# Machine-learning estimates (not calculations)

Task: estimate the ML-r2SCAN+U result for Cd₂CrTiEuCa₇O₁₄ (C2/c) (T/K = 300).
Answer: τ_median of heat-conducting phonons 8.1 ps

Task: estimate the ML-DFT (r2SCAN) result for NbRh5 (Cmmm).
Answer: square root of the mean-square Fermi velocity 4.34 ×10⁵ m/s

Q: What does ML-DFT (r2SCAN) give for YSc3In3N7 (Cmcm)?
A: The vibrational Helmholtz energy A_vib at 50 K is 60.7 meV per atom.

Q: What does ML-r2SCAN+U give for FeNdBaO₄ (Pnma) (remark: 4f moments left out)?
A: The lowest energy among non-FM spin configurations, referenced to FM is -92 meV per magnetic atom.

Task: estimate the ML-DFT (r2SCAN) result for a neutral Cu vacancy defect in InCu₂Te₄ (I4̄2m).
Answer: change in net magnetic moment per vacancy -0.001 Bohr magnetons

Q: What does ML-DFT (r2SCAN) give for HgBaPF(0 0 1) surface (P4/nmm)?
A: The scalar surface stress ½ Tr f (positive if tensile) is -0.08 N/m.

Q: What does ML-DFT (r2SCAN) give for AlGaCu₂Ni₂ (P6̄m2)?
A: The square root of the mean-square Fermi velocity is 7.11 ×10⁵ m/s.

Task: estimate the ML-r2SCAN+rVV10 with HSE06 band edges result for Pnma Sb2Se3(100) on R-3m RbSmO2(10-14) (remark: 4f levels left out).
Answer: CBO (Sb₂Se₃ − RbSmO₂) -2.83 eV

Q: What does ML-DFT (r2SCAN) give for Mn8Al (I4/mmm)?
A: The spectral reflectance R(λ) at 650 nm is 51.7 %.

Task: estimate the ML-r2SCAN with HSE06 band edges result for the AlN (0001̄)/ZrNi₂Ga interface (remark: this method failed a lab check).
Answer: hole barrier height 3.34 eV

Q: What does ML-r2SCAN + SOC give for TlHgCl₄ (P1̄)?
A: The spin-splitting energy ΔE (CB) is 0.0 meV.

Q: What does ML-DFT (r2SCAN) give for Rh₅Ge₃ (Pbam)?
A: The imaginary part of the interband dielectric function at 5 eV is 8.9.